# Surrogate-model predictions (not simulated directly)

At the ML-r2SCAN level, Ga3Ti12Sb (space group Pmmm) shows an energy of formation of -0.35 eV/atom. At the ML-r2SCAN level, a neutral carbon vacancy (Vac_C) in V2Ti2C3 (space group C2/m) (C-rich growth conditions) shows a defect formation energy of 2.21 eV. At the ML-r²SCAN with HSE06 band edges level, ScCo2 on InP(001) (remark: this method failed a lab check) shows an electron barrier of 0.14 eV. According to ML-r²SCAN+rVV10, an orthorhombic SrZrO3(101)/NbRh3(111) junction (remark: this method failed a lab check) has a work of separation of 2.42 J/m². At the ML-r2SCAN level, Pt9MnSc3O20(001) (space group P-1) shows a surface energy of 1.43 J/m2. At the ML-r2SCAN level, Ni7Ge3 (space group I4/mmm) shows a plasma energy in r2SCAN of 3.73 eV. At the ML-r²SCAN+rVV10 level, glassy Ta52In48 (remark: a learned potential made the glass) shows a Young's modulus of 90 GPa. According to ML-r²SCAN+rVV10, a CaZrO3(001)/Y2C3(110) junction (remark: this method failed a lab check) has a work of separation of 1.79 J/m². According to ML-r2SCAN, Ga2Zn2Ca (space group I4/mmm) has a bulk modulus of 67 GPa. According to ML-r²SCAN+rVV10, Al0.95Si0.05O0.61N0.61 glass (remark: a learned potential made the glass) has a Young's modulus of 202 GPa. At the ML-r²SCAN+rVV10 level, Fm-3m KI(100) on R-3 Mo3Te4(10-11) (remark: this method failed a lab check) shows a work of separation of 0.30 J/m². At the ML-r²SCAN+rVV10 level, As2Se2O (space group C2/m) (remark: without LO-TO splitting) shows a top optical phonon of 716 cm-1. At the ML-r²SCAN, with HSE06's ε∞ level, MnNbP2O8 (space group Cm) shows a static permittivity of 10.3. At the ML-r²SCAN+rVV10 level, a Li(110)/CuAlS2(101) junction (remark: this method failed a lab check) shows a work of separation of 1.44 J/m². According to ML-r2SCAN, a dilute solid solution of tungsten in hafnium (space group P63/mmc) has a heat of solution from its element of 1.38 eV. According to ML-r²SCAN and PBEsol+U, Sc2MnSe4 (space group Fd-3m) has an electronic permittivity of 8.3. According to ML-r²SCAN+rVV10, 72.6ZnO·27.4La2O3 glass (remark: a learned potential made the glass) has a Young's modulus of 79 GPa. At the ML-r²SCAN+rVV10 with HSE06 band edges level, Ag(100) on AlSb(110) (remark: this method failed a lab check) shows an electron barrier of 1.03 eV. According to ML-r2SCAN, BiPtLa3 (space group Cmcm) has an energy of formation of -1.04 eV/atom. At the ML-r2SCAN level, La2GaAs3O12(010) (space group Imma) shows an ionization energy of 7.41 eV. At the ML-HSE06 with spin-orbit coupling level, SiB5CP5 (space group P3m1) shows a predicted band gap of 1.41 eV. According to ML-r2SCAN, Ga7Ca5 (space group Immm) has a shear modulus of 33.1 GPa. At the ML-r2SCAN level, Si3Cu2O5 (space group Pm) shows a predicted band gap of 0.04 eV. According to ML-r2SCAN, a dilute solid solution of aluminum in fcc cobalt has a heat of solution from its element of -0.96 eV.